Cd2SeTe(001) contacted by YIn was studied in ML-r2SCAN with HSE06 band edges (remark: this method failed a lab check), where its n-type barrier height equals -0.31 eV.